Estimates, from a fitted model

Columns: ML-estimated band-gap energy [eV]; ML-estimated compression modulus [gigapascals]; ML-estimated formation enthalpy [eV per atom]; ML-estimated volume per atom V₀ [Å³]
Bi₂Te₀.₂Se₂.₈ 0.38 41 -0.28 28.7
ZnI₁.₉₈Br₀.₀₂ 4.4 14 -0.76 37.4
CI0.03Br3.97 3.4 7.9 0.04 31.4
lithium magnesium zirconium nitride (Li₃Mg₃Zr₃N₇) 2.7 130 -1.3 11.18
Ca₂CdSi₂S₇ 3.5 49 -1.4 22.4
Sn₀.₅₇Ge₀.₄₃Se 1.0 37 -0.39 25.2
Rb₃Bi₁.₇₁Sb₀.₂₉Br₉ 2.4 14 -1.3 37.2
Cs8Li2Os3Br22 1.3 12 -1.4 34.1
B₅H₆O₂ (space group P1̄) 6.1 10 -0.62 9.75
KNa5Se3 2.2 25 -1.2 27.3
P₃PtC₂ (space group Cc) 1.1 73 0.05 16.19
C0.85Ge0.15I4 2.0 8 0.28 39.8
gallium copper selenide (Ga₁.₈Cu₀.₉Se₂.₁) 1.6 51 -0.61 21.8
CsSrRuO3F 1.2 66 -2.3 17.04
niobium gallium aluminum sulfide (NbGa₀.₆₇Al₀.₃₃S₄) 2.0 33 -1.0 22.7
TeSe₂ (space group Pa3̄) 1.2 20 -0.03 28.2
sodium beryllium phosphide (NaBeP) (space group F4̄3m) 2.1 50 -0.57 17.05
Be0.6Cd0.4GeP2 1.9 80 -0.22 19.31
calcium indium phosphide (Ca₃InP₃) 1.5 53 -1.1 24.2
Sn₀.₉₆As₀.₀₄S (space group Pnma) 1.1 34 -0.50 24.5
Ca₂Tm₀.₀₅Fe₀.₉₅OsO₆ 1.2 160 -2.3 11.48
La₄FeSbS₉ 1.4 59 -1.8 23.6
cesium lithium indium bromide (Cs₂LiInBr₆) 3.8 17 -1.7 33.2
aluminum gallium arsenide (Al₀.₈₅Ga₀.₁₅As) 2.2 74 -0.57 22.6
NaZn₂As₃O₈ 4.1 43 -1.7 14.33
VNO 1.3 120 -1.5 11.26
CaSn0.04Zr0.96Ge2O7 5.4 130 -2.8 13.19
BaC6N5H5O2 3.6 16 -0.31 11.56
CsBa2I5 5.1 15 -2.0 45.2
calcium rubidium hydride (Ca₅Rb₇H₁₇) 5.0 21 -0.44 20.2
Co0.9Ta0.1AsS 0.45 130 -0.54 15.11
rubidium vanadium silver oxide (RbV₄Ag₁₁O₁₆) 2.1 66 -1.3 14.79